Formula & Space group & Method & Shear modulus G [GPa] \\
\hline
RhNi$_2$La$_3$Sb$_3$ & P3 & ML-DFT (r2SCAN) & 37.1 \\